Estimated by a model fitted to DFT

Calculations on R$\bar{3}$m CuCrO$_2$(1$\bar{1}$02) with a Fm$\bar{3}$m NdN(100) overlayer with surrogate r2SCAN+rVV10 yield a work of separation W$_{sep}$ of 1.35 J m⁻².
With surrogate r2SCAN+rVV10, we obtain for F$\bar{4}$3m GaSb(110) with a Pm$\bar{3}$m ThTe(110) overlayer (remark: this method failed a lab check: work of separation) a work of separation W$_{sep}$ of 1.25 J m⁻².
With surrogate r2SCAN+rVV10, we obtain for P6$_3$mc ZnO(10$\bar{1}$0) with a Pm$\bar{3}$m TiIr$_3$(100) overlayer (remark: this method failed a lab check: work of separation) a work of separation W$_{sep}$ of 2.57 J m⁻².
Calculations on Cmcm CaAg(010) on C2/m Y2Si2O7(010) with surrogate r2SCAN+rVV10 (remark: this method failed a lab check: work of separation) yield a work of separation W$_{sep}$ of 1.08 J m⁻².
Calculations on Pm-3m YZn(110) on P63/mmc CaIn2P2(0001) with surrogate r2SCAN+rVV10 (remark: this method failed a lab check: work of separation) yield a work of separation W$_{sep}$ of 2.38 J m⁻².
Calculations on Ir(111) on a berlinite-type AlPO$_4$(10$\bar{1}$2) substrate with surrogate r2SCAN+rVV10 (remark: this method failed a lab check: a work of adhesion's change between two substrates) yield a work of separation W$_{sep}$ of 0.83 J m⁻².
With surrogate r2SCAN+rVV10, we obtain for I4$_1$/a SrZnF$_4$(101) with a Pm$\bar{3}$m Ni$_3$Si(110) overlayer (remark: this method failed a lab check: work of separation) a work of separation W$_{sep}$ of 1.3 J m⁻².
Calculations on Y(0001) on a B-ended aluminium diboride-type AlB$_2$(0001) substrate with surrogate r2SCAN+rVV10 (remark: this method has passed no lab check, and failed one on pairs that react) yield a work of separation W$_{sep}$ of 4.3 J m⁻².
With surrogate r2SCAN+rVV10, we obtain for P6/mmm LaZn$_5$(10$\bar{1}$0) with a P$\bar{6}$m2 WC(10$\bar{1}$0) overlayer a work of separation W$_{sep}$ of 3.23 J m⁻².
With surrogate r2SCAN+rVV10, we obtain for I-42m NiSi3P4(101) on C2/c BiO2(100) a work of separation W$_{sep}$ of 2.69 J m⁻².
With surrogate r2SCAN+rVV10, we obtain for Cu(111) on SrO(001) (rock salt structure) (remark: this method failed a lab check: a work of adhesion's change between two substrates) a work of separation W$_{sep}$ of 0.9 J m⁻².
Calculations on Fm$\bar{3}$m Ir(111) with a P6/mmm SrPd$_5$(11$\bar{2}$1) overlayer with surrogate r2SCAN+rVV10 yield a work of separation W$_{sep}$ of 3.55 J m⁻².